{"compound": "beryllium titanium nitride (Be4TiN4)", "space_group": "P2/c", "method": "ML-DFT (r2SCAN)", "static ε_r": 26.0}
{"compound": "Rb2YLuCl4F4", "space_group": "I41/amd", "method": "ML-DFT (r2SCAN)", "static ε_r": 7.9}
{"compound": "Ta2TiMo2Pd4O15", "space_group": "P-1", "method": "ML-r2SCANh", "static ε_r": 32.5}
{"compound": "CaTi3V2CdO13", "space_group": "I222", "method": "ML-DFT (r2SCAN)", "static ε_r": 52.0}
{"compound": "NaBiSb4W2O14", "space_group": "Pc", "method": "ML-r2SCAN and r2SCAN+rVV10", "static ε_r": 35.6}
{"compound": "Y4Mn2Ag2TeRh2S11", "space_group": "P-1", "method": "ML-r2SCAN and r2SCAN+rVV10", "static ε_r": 20.1}
{"compound": "NaLiH10C6O8", "space_group": "I212121", "method": "ML-DFT (r2SCAN)", "static ε_r": 4.53}
{"compound": "Zn7Pt(O2)8", "space_group": "P1", "method": "ML-DFT (r2SCAN)", "static ε_r": 12.6}
{"compound": "SrCu2GeSe4", "space_group": "Ama2", "method": "ML-DFT (r2SCAN)", "static ε_r": 12.1}
{"compound": "strontium calcium sulfide (SrCaS2)", "space_group": "R-3m", "method": "ML-r2SCAN and r2SCAN+rVV10", "static ε_r": 10.5}
{"compound": "Sr2GeO4", "space_group": "P21/c", "method": "ML-DFT (r2SCAN)", "static ε_r": 12.2}
{"compound": "barium indium nitride (Ba3In3N5)", "space_group": "C2/c", "method": "ML-DFT (r2SCAN)", "static ε_r": 29.7}
{"compound": "Ca2TiO4", "space_group": "Pnma", "method": "ML-DFT (r2SCAN)", "static ε_r": 8.6}
{"compound": "InGa2Se3S", "space_group": "Cc", "method": "ML-DFT (r2SCAN)", "static ε_r": 11.8}
{"compound": "Fe3NbV2(PO4)6", "space_group": "R3", "method": "ML-r2SCAN+U+rVV10 and HSE06", "static ε_r": 9.6}
{"compound": "Ga2ZrO5", "space_group": "Pnma", "method": "ML-DFT (r2SCAN)", "static ε_r": 22.8}
{"compound": "TlZn(NO2)3", "space_group": "I41/amd", "method": "ML-DFT (r2SCAN)", "static ε_r": 11.1}
{"compound": "BiNbO4", "space_group": "P3", "method": "ML-DFT (r2SCAN)", "static ε_r": 40.1}
{"compound": "Ba3(AsO4)2·2H2O", "space_group": "C2/c", "method": "ML-DFT (r2SCAN)", "static ε_r": 9.5}
{"compound": "Ag15AuB16O32", "space_group": "P1", "method": "ML-DFT (r2SCAN)", "static ε_r": 7.5}
{"compound": "lead copper neodymium sulfide (Pb2CuNdS5)", "space_group": "Pnma", "method": "ML-r2SCAN+rVV10", "static ε_r": 35.4}
{"compound": "Am(OH)2Cl", "space_group": "P21/m", "method": "ML-DFT (r2SCAN)", "static ε_r": 11.3}
{"compound": "gamma-dicalcium germanate", "method": "ML-DFT (r2SCAN)", "static ε_r": 7.7}
{"compound": "zinc selenate (ZnSeO4)", "space_group": "Pmn21", "method": "ML-DFT (r2SCAN)", "static ε_r": 9.1}
{"compound": "CdAl3As3Te", "space_group": "Pmn21", "method": "ML-HSEsol", "static ε_r": 10.3}
{"compound": "strontium copper indium sulfide (SrCuInS3)", "space_group": "P21/m", "method": "ML-r2SCAN+rVV10 and HSE06", "static ε_r": 13.9}
{"compound": "thallium yttrium neptunium sulfide (Tl3Y3NpS8)", "space_group": "R-3m", "method": "ML-r2SCAN and r2SCAN+rVV10", "static ε_r": 18.2}
{"compound": "Sr2PtTe", "space_group": "Fm-3m", "method": "ML-DFT (r2SCAN)", "static ε_r": 25.4}
{"compound": "gallium chromium oxide (Ga4Cr2O9)", "space_group": "P-3c1", "method": "ML-r2SCAN+U and HSE06", "static ε_r": 13.0}
{"compound": "AgZn3(CO3)4", "space_group": "C2", "method": "ML-r2SCAN and HSE06", "static ε_r": 11.4}
{"compound": "copper calcium fluoride (CuCaF6)", "space_group": "R-3", "method": "ML-DFT (r2SCAN)", "static ε_r": 7.6}
{"compound": "BaAg2SiSe4", "space_group": "I222", "method": "ML-r2SCANh", "static ε_r": 11.3}